Compound & Space group & System & Functional & Result \\
\hline
BiCaO$_{6}$Sr$_{2}$ & P2$_{1}$/c, no. 14 & - & ML-r2SCAN meta-GGA & resistivity–mean free path product along the best axis 76 ×10⁻¹⁶ Ω m² \\
Pd$_{8}$SiY$_{2}$ & Amm2, no. 38 & - & ML-r2SCAN meta-GGA & volume-normalised absorption cross-section of a small spherical particle in water over 400–700 nm 17.4 μm²/μm³ \\
Hf$_{4}$Mo$_{2}$O$_{9}$ & R$\bar{3}$, no. 148 & - & ML-r²SCAN+U & phonon free energy at 600 K -55 meV atom⁻¹ \\
YPO4 & I41/amd & - & ML-r2SCAN meta-GGA & phonon free energy at 600 K -2 meV atom⁻¹ \\
BaBr$_{4}$Hg & P$\bar{4}$m2, no. 115 & - & ML-r²SCAN+rVV10 & in-plane (ab) hole effective mass 1.86 m_e \\
La$_{2}$SiO$_{5}$(10$\bar{1}$) deposited on monoclinic BiVO$_{4}$(010) & - & - & ML-r²SCAN+rVV10 with HSE06 band edges & conduction band lineup (La$_{2}$SiO$_{5}$ measured from BiVO$_{4}$) 3.01 eV \\
FHoMoO$_{4}$ & P2$_{1}$/c, no. 14 & - & ML-r2SCAN meta-GGA & zero-point vibrational energy (ZPVE) 66.9 meV atom⁻¹ \\
Ca$_{2}$Cu$_{8}$IrK$_{2}$Si$_{3}$ & P$\bar{6}$m2, no. 187 & - & ML-r2SCAN meta-GGA & minimum unscreened plasma energy over polarizations 1.35 eV \\
BaSrTi$_{4}$ & F$\bar{4}$3m, no. 216 & - & ML-r2SCAN meta-GGA & interband contribution to ε$_{2}$ at 0.75 eV 51 \\
Ba$_{3}$CaS$_{6}$Sr$_{2}$ & C2/m, no. 12 & at 300 K & ML-r2SCAN meta-GGA & 4ph percentage of the scattering rate of heat-carrying modes 5.44 \\
Ba$_{2}$Pd$_{5}$Y$_{5}$ & Pmmm, no. 47 & - & ML-r2SCAN meta-GGA & interband contribution to ε$_{2}$ at 1.25 eV 20.7 \\
Ti4Mn3Au & P4/mmm & - & ML-r2SCAN meta-GGA & elastic constant C$_{11}$ 250 GPa \\
BeGe$_{2}$Mg$_{4}$Ru & P$\bar{6}$m2, no. 187 & - & ML-r2SCAN meta-GGA & elastic constant C$_{33}$ 125 GPa \\
Al$_{3}$Ba$_{8}$F$_{23}$Na$_{2}$SeTe & Immm, no. 71 & - & ML-r2SCAN meta-GGA & frequency of the strongest IR mode 509 cm⁻¹ \\
CoNiSi2 & R3 & - & ML-r2SCAN meta-GGA & maximum sphere-projected spin moment 0.41 μ_B \\
CMn2Si6 & C222 & - & ML-r²SCAN shifted to the HSE06 gap & long-wavelength refractive index 4.53 \\